Sr2GeSe2S2 (space group Ama2) (at T = 300 K) was studied in ML-r2SCAN+rVV10, where its phonon thermal conductivity of the isotopically pure crystal equals 1.07 W/mK.
Within ML-DFT-r2SCAN, Mn3O6H (space group Pnma) (at T = 300 K) is found to have a phonon thermal conductivity of the isotopically pure crystal of 12.1 W/mK.
Within ML-r2SCAN+U, MgV8O20 (space group Pm) (at 300 K) is found to have a phonon thermal conductivity of the isotopically pure crystal of 2.93 W/mK.
Within ML-DFT-r2SCAN, Fe3Ra2BaI3O18 (space group P312) (at T = 300 K) is found to have a phonon thermal conductivity of the isotopically pure crystal of 3.15 W/mK.
Within ML-DFT-r2SCAN, LiGe3AsTe5 (space group R3m) is found to have a Tr(κL)/3 of the isotopically pure material at room temperature (BTE, r2SCAN functional) of 0.96 W/mK.
HfSe2S (space group P21/m) (at 300 K) was studied in ML-r2SCAN+rVV10, where its phonon thermal conductivity of the isotopically pure crystal equals 3.07 W/mK.
Ca9Si2B3P5O18 (space group P1) was studied in ML-DFT-r2SCAN, where its Tr(κL)/3 of the isotopically pure material at room temperature (BTE, r2SCAN functional) equals 1.92 W/mK.
La2Zr2O5S2 (space group I4/mmm) (at 300 K) was studied in ML-DFT-r2SCAN, where its phonon thermal conductivity of the isotopically pure crystal equals 8.2 W/mK.
ordered Mg0.75Hg0.25S (space group I-42m) was studied in ML-r2SCAN+rVV10, where its Tr(κL)/3 of the isotopically pure material at room temperature (BTE, r2SCAN functional) equals 4.0 W/mK.
ordered Bi4Te0.25Se5S1.75 (space group P-1) (temperature: 300) was studied in ML-r2SCAN+rVV10, where its Tr(κL)/3 of the isotopically pure material at room temperature (BTE, r2SCAN functional) equals 0.71 W/mK.
SnNa3Ge2P3 (space group Cm) (at T = 300 K) was studied in ML-DFT-r2SCAN, where its phonon thermal conductivity of the isotopically pure crystal equals 1.59 W/mK.
Within ML-DFT-r2SCAN, BaSiTeO6 (space group P-31c) (at T = 300 K) is found to have a phonon thermal conductivity of the isotopically pure crystal of 8.6 W/mK.
Within ML-DFT-r2SCAN, SrNi2Ti2O7 (space group Imm2) (at 300 K) is found to have a phonon thermal conductivity of the isotopically pure crystal of 4.2 W/mK.
YRaSi3N5 (space group Cmce) (temperature: 300) was studied in ML-DFT-r2SCAN, where its Tr(κL)/3 of the isotopically pure material at room temperature (BTE, r2SCAN functional) equals 10.0 W/mK.
Within ML-DFT-r2SCAN, RuZn4TiK2Se12 (space group I-42m) is found to have a Tr(κL)/3 of the isotopically pure material at room temperature (BTE, r2SCAN functional) of 0.58 W/mK.
Ca3PI3 (space group I4132) (at 300 K) was studied in ML-r2SCAN+rVV10, where its phonon thermal conductivity of the isotopically pure crystal equals 1.37 W/mK.
Within ML-r2SCAN+U, Ti13Sr2O22 (space group C2) (at T = 300 K) is found to have a phonon thermal conductivity of the isotopically pure crystal of 3.3 W/mK.
Within ML-DFT-r2SCAN, C9H14AgN5S3 (space group P63/m) (temperature: 300) is found to have a Tr(κL)/3 of the isotopically pure material at room temperature (BTE, r2SCAN functional) of 0.83 W/mK.
Within ML-DFT-r2SCAN, Be7Si7Ag15Sb3Te28S5 (space group P-1) (temperature: 300) is found to have a Tr(κL)/3 of the isotopically pure material at room temperature (BTE, r2SCAN functional) of 0.42 W/mK.
Within ML-DFT-r2SCAN, TiCa3Sb3O11 (space group Cc) (temperature: 300) is found to have a Tr(κL)/3 of the isotopically pure material at room temperature (BTE, r2SCAN functional) of 2.07 W/mK.
tetraarsenic pentasulfide (space group P21/m) (at T = 300 K) was studied in ML-DFT-r2SCAN, where its phonon thermal conductivity of the isotopically pure crystal equals 1.52 W/mK.
ordered Ga0.5In0.5Sb (space group P-4m2) was studied in ML-DFT-r2SCAN, where its Tr(κL)/3 of the isotopically pure material at room temperature (BTE, r2SCAN functional) equals 15.1 W/mK.
Pd4TiHf2Sb4 (space group I-42m) (at T = 300 K) was studied in ML-DFT-r2SCAN, where its phonon thermal conductivity of the isotopically pure crystal equals 8.0 W/mK.
PdSe2O8 (space group C2/m) (at T = 300 K) was studied in ML-r2SCAN+rVV10, where its phonon thermal conductivity of the isotopically pure crystal equals 3.7 W/mK.
erbium niobate (space group I41/a) was studied in ML-DFT-r2SCAN, where its Tr(κL)/3 of the isotopically pure material at room temperature (BTE, r2SCAN functional) equals 4.3 W/mK.
ZnK2H2O (space group Cmcm) (at T = 300 K) was studied in ML-DFT-r2SCAN, where its phonon thermal conductivity of the isotopically pure crystal equals 1.69 W/mK.
Cd4Mg5Sr3Sb8 (space group P2221) (temperature: 300) was studied in ML-DFT-r2SCAN, where its Tr(κL)/3 of the isotopically pure material at room temperature (BTE, r2SCAN functional) equals 0.78 W/mK.
Within ML-DFT-r2SCAN, BaHfB2O6 (space group R-3c) (at T = 300 K) is found to have a phonon thermal conductivity of the isotopically pure crystal of 2.08 W/mK.
Within ML-DFT-r2SCAN, indium antimonate (space group P21/c) (temperature: 300) is found to have a Tr(κL)/3 of the isotopically pure material at room temperature (BTE, r2SCAN functional) of 20.3 W/mK.
NiInF6 (space group R-3) (at 300 K) was studied in ML-DFT-r2SCAN, where its phonon thermal conductivity of the isotopically pure crystal equals 6.2 W/mK.
GdBaLiO3 (space group Cmcm) (at T = 300 K) was studied in ML-DFT-r2SCAN, where its phonon thermal conductivity of the isotopically pure crystal equals 3.3 W/mK.
VMg3CaO5 (space group R3m) (at T = 300 K) was studied in ML-r2SCAN+U, where its phonon thermal conductivity of the isotopically pure crystal equals 17.6 W/mK.